formula  space group  case  method  remark  result
interface of GeSn (6.25% Sn) with AlAsP (43.75% P) on Si(001)  -  -  ML-HSE06 + spin-orbit coupling  this method failed a lab check  CBO (AlAs$_{0.5625}$P$_{0.4375}$ − Ge$_{0.9375}$Sn$_{0.0625}$) -0.29 eV
interface between MnSi and a-HfO$_2$  -  -  ML-r²SCAN  a learned potential made the glass  unrelaxed work of adhesion 1.39 J/m^2
VRh$_3$Bi$_{12}$ intermetallic  R$\bar{3}$, no. 148  -  ML-r²SCAN+rVV10  -  formation energy from the elements -0.09 eV atom⁻¹
potassium sodium niobium fluoride K$_5$NaNbF$_{11}$  P$\bar{1}$, no. 2  -  ML-HSE  -  predicted bandgap energy 6.14 eV
P213 PtAl(100) on P-3m1 NiTe2(0001)  -  -  ML-r²SCAN+rVV10  this method failed a lab check  interfacial work of separation 1.26 J/m^2
arsenic  I4$_1$/amd, no. 141  dilute Sn impurity  ML-r²SCAN  -  solution energy E$_{sol}$ (elemental solute reference) 0.11 eV
Si(111) with a RuSb overlayer, with interfacial Ti  -  -  ML-r²SCAN  -  specific interfacial energy -0.34 J/m^2
sodium neodymium antimonide Na$_3$NdSb$_2$  P$\bar{3}$m1, no. 164  neodymium self-interstitial  ML-r²SCAN with HSE06 band edges  further charges may be stable; 4f levels left out  (+/0) donor level above the valence band 0.42 eV
amorphous SiO2/HfO2 with an oxide layer of 50% Ba and 50% Zr  -  -  ML-r²SCAN  a learned potential made the glass; this method failed a lab check; the HfO2 is largely crystalline  threshold voltage shift ΔV$_{th}$ -0.860 V
Sn(100) in contact with MgAl$_2$O$_4$(001)  -  -  ML-r²SCAN+rVV10 with HSE06 band edges  -  n-type Schottky barrier height 3.40 eV
Rh$_5$Ru$_2$ intermetallic  R$\bar{3}$m, no. 166  (0001) slab  ML-RPBE  -  RPBE-calculated hydrogen adsorption energy ΔE_H* -0.40 eV
Fm$\bar{3}$m PbSe(100) on P6$_3$/mmc LiO(10$\bar{1}$2)  -  -  ML-r²SCAN+rVV10  this method failed a lab check  interfacial work of separation 0.71 J/m^2
FeCuMg$_2$ intermetallic  P4/mmm, no. 123  (110) slab  ML-RPBE  -  RPBE-calculated nitrogen adsorption energy ΔE_N* -0.68 eV
Zr$_3$Ti$_{14}$Ge$_{11}$N$_6$  P3m1, no. 156  -  ML-r²SCAN  -  B$_0$ 162 GPa
CsIn$_8$ intermetallic  I4/mmm, no. 139  (107) slab  ML-r²SCAN  -  surface energy per unit area 0.32 J/m^2
barium cobalt indium selenide BaCoInSe$_3$  P2$_1$/c, no. 14  -  ML-r²SCAN+rVV10  -  conduction-band effective mass 5.6 m_e